## KBa3SbO6 (R-3c)
ML-DFT (r2SCAN) results
hole mass: 4.7 m_e

## rhombohedral Ca₃Lu₄O₉ (R3)
ML-r²SCAN+rVV10 results
hole mass: 3.05 m_e

## tetragonal Ga₅As₄P (I4̄)
ML-r²SCAN+rVV10 results
hole mass: 0.38 m_e

## monoclinic TiCd₂F₈ (C2/m)
ML-r²SCAN+U+rVV10 results
hole mass: 3.7 m_e

## monoclinic Sn(NH₂)₂F₂ (C2/m)
ML-r²SCAN+rVV10 results
hole mass: 1.71 m_e

## VAmI4 (C2/m)
ML-r²SCAN+rVV10 results
hole mass: 8.0 m_e

## Ba2SrMgS4 (P2/m)
ML-r²SCAN+rVV10 results
hole mass: 0.97 m_e

## trigonal CsRbFe₂F₁₂ (P3̄1m)
ML-DFT (r2SCAN) results
hole mass: 22.0 m_e

## Cu2V2O7 (C2/c)
ML-DFT (r2SCAN) results
hole mass: 6.9 m_e

## trigonal K₂HfF₆ (P3̄m1)
ML-DFT (r2SCAN) results
hole mass: 10.7 m_e

## orthorhombic KHf₆FeC₃N₁₁ (Cmce)
ML-DFT (r2SCAN) results
hole mass: 3.3 m_e

## ReBr2 (C2/m)
ML-r²SCAN+rVV10 results
hole mass: 3.5 m_e

## rhombohedral MgMnScO₄ (R3̄m)
ML-r²SCAN+U results
hole mass: 3.9 m_e

## BaScAgTe2S4 (C2/m)
ML-DFT (r2SCAN) results
hole mass: 0.64 m_e

## rhombohedral BeLuAsS (R3m), carriers: holes
ML-HSE06 with spin-orbit coupling where it matters, averaged at 300 K, over all directions results
mean hole mass in HSE06: 0.34 mₑ

## trigonal PaV(PO₄)₂ (P3̄m1)
ML-r²SCAN+U results
hole mass: 10.7 m_e